Predictions of a model fitted to DFT for materials that may not exist:

Task: estimate the ML-r2SCAN+rVV10 result for UGaTe in P4/nmm.
Answer: shear elastic modulus 34 GPa

Task: estimate the ML-r2SCAN+rVV10 result for HgZnTe2 in P-4m2.
Answer: shear elastic modulus 18 GPa

Task: estimate the ML-DFT (r2SCAN) result for BaIrGa6 in No. 123.
Answer: shear elastic modulus 36 GPa

Q: What does ML-r2SCAN+rVV10 give for Ho2Te3Mo5O16 in No. 15?
A: The shear elastic modulus is 40 GPa.

Task: estimate the ML-DFT (r2SCAN) result for TlNb3O9 in No. 38.
Answer: shear elastic modulus 55 GPa

Task: estimate the ML-r2SCAN+rVV10 result for Er3CrIn2S8 in No. 58.
Answer: shear elastic modulus 36 GPa

Task: estimate the ML-DFT (r2SCAN) result for NH4AlGeO4 in Pna21.
Answer: shear elastic modulus 26 GPa

Q: What does ML-DFT (r2SCAN) give for EuRh2B2N in No. 139?
A: The shear elastic modulus is 79 GPa.

Q: What does ML-DFT (r2SCAN) give for Ba4Cu in No. 64?
A: The shear elastic modulus is 6 GPa.

Task: estimate the ML-r2SCAN+U result for MgAl2CdSe6 in P1.
Answer: shear elastic modulus 16 GPa

Task: estimate the ML-DFT (PBEsol) result for NaPtIrP in No. 63.
Answer: shear elastic modulus 48 GPa

Task: estimate the ML-r2SCAN+rVV10 result for NaIn4SnSb3 in No. 215.
Answer: shear elastic modulus 18 GPa

Q: What does ML-r2SCAN+U give for Ni4BiAsO8 in No. 47?
A: The shear elastic modulus is 76 GPa.

Task: estimate the ML-DFT (r2SCAN) result for Mg2MnGaN4 in No. 31.
Answer: shear elastic modulus 68 GPa

Task: estimate the ML-DFT (r2SCAN) result for LaAg3Ga3 in No. 157.
Answer: shear elastic modulus 27 GPa

Task: estimate the ML-DFT (r2SCAN) result for SrSmGa3O7 in No. 35.
Answer: shear elastic modulus 48 GPa